formula, symmetry, method, electron effective mass [electron masses]
Na2Dy2LuAgSe6, P-1, ML-r²SCAN, 0.62
Am4Ti3SnO14, R-3m, ML-r²SCAN, 6.8
Se22H24Br4O4Mg, P-1, ML-r2SCAN+rVV10, 2.49
Ba15CaSn8O32, Cm, ML-HSE06 with spin-orbit coupling where it matters, 0.43
C19H13N, C2/c, ML-r2SCAN+rVV10, 5.0
CuSc2TeO6, Pnma, ML-r2SCAN+rVV10, 6.6
Lu15BiZr16O56, C2, "ML-r2SCAN+rVV10, without spin-orbit coupling, over all directions", 3.6
Li2InGe2Se3, Cc, ML-r2SCAN+rVV10, 0.48
UB6O12, Pc, ML-r2SCAN+U+rVV10, 47
RbTl2YCl6, P-1, ML-r2SCAN+U+rVV10, 1.05
V5O7Cl, Cmm2, ML-r2SCAN+U, 10.4
Cs2KCa2Br7, I4/mmm, ML-r2SCAN+rVV10, 0.40
Mg3P6O6N8, P-3, ML-r²SCAN, 0.72
Ac2CoLuO6, P4/mmm, ML-r2SCAN+U, 0.95
As4MnS7, Cm, ML-r²SCAN, 0.45
C3CeO6, R-3, ML-r2SCAN+U, 39
Rb2OsO2Br4, I4/mmm, ML-r2SCAN+rVV10, 1.86
SrRe2O8·H2O, P-1, ML-r²SCAN, 10.1
NaSnBr3, R3c, ML-r2SCAN+rVV10, 1.06
KYBeS3, Cmcm, ML-r²SCAN, 0.68
CsEu2F7, Cmmm, ML-r²SCAN, 28
BeHgSe2, C2/m, ML-r2SCAN+rVV10, 0.37
AgCoBr2, Cm, ML-r2SCAN+rVV10, 3.8
Ca2TiMoO6, P21/c, ML-r2SCAN+U, 1.19
Ac2GaN3, C2/c, "ML-r2SCAN, without spin-orbit coupling, over all directions", 0.61
Y15Al9In3Ga5Se36S12, Ia-3d, ML-r2SCAN+rVV10, 0.43
Rb3Al2P3, P21/m, ML-r2SCAN+rVV10, 0.61
PbCaI2Br2, C2/m, ML-r2SCAN+rVV10, 0.62
Mg3TeO6, P21/c, ML-r²SCAN, 0.45
C18H8B2N4O4, P-1, ML-r2SCAN+rVV10, 3.5
Sr2Zn9Hg2Te10Se3, Pnma, ML-r2SCAN+rVV10, 0.218
B12H19BiCl2N2, P-1, ML-r2SCAN+rVV10, 3.9